At the ML-DFT (r2SCAN) level, a-SiO2/a-HfO2 (oxide layer: 75% Ac + 25% Dy) (remark: a learned potential made the glass; this method failed a lab check; the HfO2 is largely crystalline) shows a threshold-voltage change (ΔVTH) of -0.549 V.
According to ML-DFT (r2SCAN), Ir2PTi4 (110) (I4/mcm) has a work function Φ of 3.86 eV.
According to ML-r²SCAN+U, the (101) surface of K2TiH5 (Pnma) (from the bulk band edges) has an E_vac − E_VBM of 2.60 eV.
According to ML-DFT (r2SCAN), K3NbSe4 (Pnma) has a hole mass of 2.24 mₑ.
At the ML-r²SCAN+rVV10 level, the iron (110)/monolayer α-In2Se3 (octahedral indium down) contact shows an unrelaxed interfacial cleavage energy of 3.93 J/m^2.
At the ML-DFT (r2SCAN) level, CoO6Sr3 (R-3) (300 K) shows an isotopically pure κph of 5.2 W/m·K.
According to ML-r²SCAN+rVV10, S2Se4VW2Zn2 (C2/c) (remark: without LO-TO splitting) has a highest optical phonon frequency at Γ of 384 1/cm.
According to ML-DFT (r2SCAN), the (110) surface of BaCaTi2O6 (P4mm) has an E_vac − E_VBM of 6.11 eV.
According to ML-hybrid DFT (HSE06), Cr(Al) in Al2Ba3F12 (Pnnm) (remark: further charges may be stable) has a transition level ε(+/0) measured from the VBM of 1.86 eV.
According to ML-DFT (r2SCAN), lanthanum magnesium hexaaluminate (P6_3mc) has a bulk modulus K of 213 GPa.
At the ML-r²SCAN+rVV10 with HSE06 band edges level, a film of iridium (001) on β-YF3-structured yttrium fluoride (111) shows an n-type Schottky barrier of 4.84 eV.
At the ML-DFT (r2SCAN) level, a dilute S solute in Mn (I-43m) shows a ΔH_sol (elemental solute reference) of -0.59 eV.
At the ML-r²SCAN+rVV10 level, monoclinic gallium oxide (100) covered by tetragonal AgLaOS (001) (remark: this method failed a lab check) shows a W_sep of 0.73 J/m^2.
At the ML-r²SCAN+rVV10 with HSE06 band edges level, a cubic lanthanum tristannide (100)/rhombohedral bismuth triiodide (0001) Schottky contact (remark: this method failed a lab check) shows an n-type Schottky barrier of -0.32 eV.
At the ML-hybrid DFT (HSE06) level, C(O) in Lu6O12Te (P3) (remark: further charges may be stable) shows a transition level ε(+/0) measured from the VBM of 2.99 eV.
According to an ML model of a dielectric-dependent hybrid+SOC, β-Al0.25In0.5Ga1.25O3/β-AlIn0.25Ga0.75O3 on β-Al0.75Ga1.25O3(001) (remark: this method failed a lab check) has a conduction-band offset (β-AlIn0.25Ga0.75O3 minus β-Al0.25In0.5Ga1.25O3) of 0.80 eV.